A fitted model's guesses for real and hypothetical materials (not first-principles results)

crystal; space group; system; functional; IP [eV]
HfMgO8Sb2; Cmmm, orthorhombic; (131) surface plane; ML-r2SCAN+U; 7.52
BeCs2S4Si; I-42m, tetragonal; (110) surface plane; ML-r2SCAN+rVV10; 3.40
Mg3O9Y4; R32, rhombohedral; (01-12) surface plane; ML-r2SCAN+rVV10; 4.91
Cu2MgTe2; R-3m, rhombohedral; (11-20) surface plane; ML-r2SCAN+rVV10; 4.55
C9H4MnN2O4; P2_1/c, monoclinic; (20-1) surface plane; ML-r²SCAN; 4.74
BaSrGe; Pnma; (101) surface; ML-r²SCAN; 2.26
CdMgO4Zn2; I-42m, tetragonal; (102) surface plane; ML-r²SCAN; 5.85
AgTaO3; R-3; (0001) surface; ML-r²SCAN; 5.47
HgPdS5Se2Si2Tl2; Cmc2_1, orthorhombic; (061) surface plane; ML-r2SCAN+rVV10; 5.46
HgO4Sb2; P4_2/mbc, tetragonal; (110) surface plane; ML-r²SCAN; 6.25
CaHf2O5; Cmmm; (110) surface; ML-r²SCAN; 6.15
InSiTe3; P-31m; (0001) surface; ML-r²SCAN; 5.53
CaBe2(NH3)2F6; P-3; (01-11) surface; ML-r2SCAN+rVV10; 7.75
Cu3MgAlGeO6; C2; (100) surface; ML-r²SCAN; 4.79
CNRb; Pmmn, orthorhombic; (010) surface plane; ML-r²SCAN; 6.41
Ga2Se4Zn; I-42m, tetragonal; (101) surface plane; ML-r2SCAN+rVV10; 6.09